Provenance: each value below was estimated by a machine-learned model emulating the named method, and none was calculated or measured. Some random noise has been added.

Using surrogate HSE06, we find that the neutral-pair binding energy for a complex of interstitial Hf and Co on the Ti sublattice at nearest-neighbour separation in TiO2 (I41/amd) is about 4.2 eV.
Property: pair binding energy; system: interstitial B immediately neighbouring one Au atom in an interstitial position in zinc-blende BAs (remark: all defects neutral); surrogate HSE06 value: 2.16 eV.
The pair binding energy (energy of the isolated neutral defects minus that of the neutral pair) for monolayer MoS2 containing a single Mn atom replacing Mo and Se at a site normally held by S as nearest neighbours, according to surrogate HSE06, is about 0.4 eV.
Density functional theory with surrogate HSE06 puts the association energy (energy released on pairing, with all species neutral) for the S interstitial in the first coordination shell of the H interstitial in BeO at about 4.9 eV.
Based on surrogate HSE06, the defect-pair binding energy for a complex of the Li_i defect and a single As atom replacing O at nearest-neighbour separation in rutile SnO2 (remark: all defects neutral) is estimated at about 0.7 eV.
Question: For interstitial Ru directly beside the Co_i defect in 4H-SiC, what is the neutral-state binding energy in surrogate HSE06? Answer: about 1.7 eV.
Within surrogate HSE06, the defect-defect binding energy for Zn occupying one Zr site next to the Cu_i defect in ZrSiO4 (remark: all defects neutral) comes to 6.0 eV.
Note on InP (F-43m) containing interstitial Al and an extra Pt atom between lattice sites as nearest neighbours: neutral-state binding energy with surrogate HSE06 is 1.2 eV.
